# Approximate values from a learned model for known or invented materials (not simulated directly)

CuMnO2 (P-4b2); ML-r2SCAN, quasi-harmonic to first order; mean linear thermal expansion at 300 K by r2SCAN 3.5 10⁻⁶/K
Hf0.55La0.45O1.121N0.436 glass; ML-r2SCAN+rVV10 (remark: a learned potential made the glass); density 7.97 g/cm³